# Approximate values from a learned model for known or invented materials

Q: What does ML-r2SCAN+U shifted to the HSE06 gap give for Sr3Ca2BeO6 (C2/m)?
A: The long-wavelength index of refraction is 1.81.

Q: What does ML-r2SCAN+rVV10 give for YBi2HS3Br2 (P-1)?
A: The ratio of bulk modulus to shear modulus is 1.82.

Task: estimate the ML-r²SCAN result for Y2PdCo2Al (Ibam).
Answer: elastic stiffness constant C44 38.6 GPa

Q: What does ML-r²SCAN give for Sc2Ni3PtSi4 (P-4m2)?
A: The density ρ is 6.69 g/cm^3.